Surrogate-model predictions

zinc-blende GaAs, substitutional S on the As site next to Ag on the Ga sublattice by ML-HSE06 → pair binding energy for a Fermi level at the valence band's top 0.56 eV
sphalerite-type CdTe, nearest-neighbor pair of a F atom occupying a Te site and Br substituting for Te by ML-estimated HSE06 → binding energy (positive if they attract) (Br_Te(+1) + F_Te(+1) → Br_Te–F_Te(+2)) 0.02 eV
α-Al2O3, As on the O site next to Si substituting for Al by ML-estimated HSE06 → binding energy for all-neutral constituents 5.22 eV
hcp Co, interstitial N atom by ML-predicted r2SCAN → migration barrier 1.07 eV
garnet Y3Al5O12, interstitial La atom [+3] by ML-estimated HSE06 → migration enthalpy 1.68 eV
quartz-type GeO2, Se_O-V_O pair [0] by ML-r2SCAN → migration energy 3.48 eV
diamond-cubic Ge (space group Fd-3m), Ag_Ge-P_Ge complex by surrogate HSE06 → complex binding energy, Ag_Ge(-1) + P_Ge(+1) → Ag_Ge–P_Ge(0) 0.87 eV
4H-SiC, 1NN complex of S at a site normally held by C with the Cr interstitial by estimated HSE06 (remark: shallow levels aren't counted) → ε(+3/+2) − E_V 1.01 eV
wurtzite AlN (space group P63mc), P occupying one N site with substitutional Na on the Al site as its nearest neighbour by surrogate HSE06 → binding energy of the -2 complex -0.09 eV
zinc-blende GaSb (space group F-43m), Sb vacancy directly beside K at an interstitial site by surrogate HSE06 → binding energy (positive if they attract) (Fermi level at the conduction band's bottom) 0.99 eV
bulk 2H-WSe2, Ti substituting for W beside a P_W substitution by surrogate HSE06 → binding energy, neutral complex from neutral partners 0.56 eV
monoclinic ZrO2, Sb occupying one Zr site as a nearest neighbour of Hf occupying one Zr site by ML-predicted HSE06 → binding energy (positive if they attract) (Fermi level at mid-gap) 0 eV
β-Si3N4, Al on Si's site next to Sc on Si's site by estimated HSE06 → energy released by the reaction Al_Si(0) + Sc_Si(-1) → Al_Si–Sc_Si(-1) 0.23 eV
wurtzite ZnO (space group P63mc), one Y atom in place of a host Zn atom with the Ta-on-Zn substitution as its nearest neighbour by estimated HSE06 → Fermi-level-dependent binding energy at the conduction band's bottom -0.3 eV
zinc-blende ZnS, complex of magnesium substituting for zinc and a P_S substitution by estimated HSE06 (remark: shallow levels aren't counted) → location of ε(0/-1) above the valence band edge 0.88 eV
monoclinic HfO2, O vacancy in the first coordination shell of the Br_O substitutional defect by ML-HSE06 → binding energy (positive if they attract) (between neutral defects) 0.91 eV
wurtzite GaN, first-neighbour pair formed by a single Fe atom replacing Ga and one Ti atom in place of a host Ga atom by surrogate HSE06 → binding energy of the neutral pair 0.82 eV
zinc-blende SiGe (space group F-43m), C on Si's site next to interstitial vanadium (V, which isn't a vacancy), an ordered alloy by ML-predicted HSE06 → binding energy E$_{b}$ for (C$_\text{Si}$–vanadium$_\text{i}$)$^{0}$ formed from C$_\text{Si}^{0}$ + vanadium$_\text{i}^{0}$ (isolated defects minus complex) 0.45 eV
quartz (SiO2) (space group P3221), first-neighbour pair formed by Mg occupying one Si site and Na on the Si sublattice by estimated HSE06 → binding energy of the +1 complex 4.1 eV
Si2N2O (space group Cmc21), P on interstitial sites in charge state 0, orthorhombic by estimated r2SCAN → migration barrier 1.02 eV
c-BN, Be_B substitutional defect and the Mo_B substitutional defect on neighbouring sites by ML-estimated HSE06 → stabilization energy of the pair in Be_B(-1) + Mo_B(+1) → Be_B–Mo_B(0) 0.88 eV
HfSiO4 (space group I41/amd), Y on Si's site next to Zn on Si's site by surrogate HSE06 → binding energy (attraction positive) for Y_Si(+1) + Zn_Si(0) → Y_Si–Zn_Si(+1) 0.93 eV
β-Ga2O3 (space group C2/m), Mo on Ga's site next to interstitial vanadium (V, which isn't a vacancy) by ML-predicted HSE → association energy (Mo_Ga²⁺ + vanadiumᵢ³⁺ → (Mo_Ga–vanadiumᵢ)⁵⁺, > 0 is attractive) -1.81 eV
W, Bi_W with a neighbouring V_W, bcc by ML-r2SCAN → migration energy 2.31 eV